- IrO₂ (110) on a Ba₄As₂O (001) substrate: ML-r²SCAN+rVV10 (remark: this method failed a lab check) work of separation 1.96 J/m²
- hexagonal La (space group #194), Sn in dilute solid solution: ML-r2SCAN meta-GGA heat of solution from its element -1.78 eV
- monoclinic La₅Pt₂Cu₅ (space group #12): ML-r2SCAN meta-GGA bulk modulus 66 GPa
- In₂O₃ (100) on a ZnIn₂Te₄ (100) substrate: ML-r²SCAN+rVV10 (remark: this method failed a lab check) work of separation 1.05 J/m²
- Al (110) on a KYS₂ (0001) substrate, lattice match 4: ML-r²SCAN+rVV10 (remark: this method failed a lab check) work of separation 0.24 J/m²
- AuGa₂/GaAs (110): ML-r2SCAN meta-GGA interface energy 0.79 J/m²
- hexagonal Cr₂Be₃Sc (space group #194), (213̄0) face: ML-r2SCAN meta-GGA surface energy 2.27 J/m2
- monoclinic NdGaO₃ (space group #7): ML-r2SCAN meta-GGA static dielectric constant 19.3
- Fm-3m Mg2Ge(110) on Pn-3m Ag2O(110): ML-r²SCAN+rVV10 with HSE06 band edges valence offset (film less substrate) 1.18 eV
- AlF₃ (0001) on a SnO₂ (110) substrate, lattice match 2: ML-r²SCAN+rVV10 (remark: this method failed a lab check) work of separation 1.58 J/m²
- hexagonal Al₇B₃ (space group #186): ML-r2SCAN meta-GGA phonon-limited resistivity at 300 K 17.9 μΩ cm
- orthorhombic SrTeSe₃ (space group #62), (100) face: ML-r²SCAN+rVV10 ionization energy 5.07 eV
- monoclinic K₃Ba₂UTe₆ (space group #12): ML-r²SCAN+rVV10 mean lattice thermal conductivity with one isotope of each element at 300 K by the Boltzmann equation in r2SCAN 1.23 W/(m K)
- orthorhombic Ce₃Al₄Cl (space group #74): ML-r2SCAN meta-GGA phonon-limited resistivity at 300 K 80 μΩ cm
- Y2MgRh3Ge4 (space group P-4m2): ML-HSE06 hybrid DFT predicted band gap 0.00 eV
- hexagonal PdV₃S₈ (space group #186): ML-HSE06 hybrid DFT predicted band gap 0.00 eV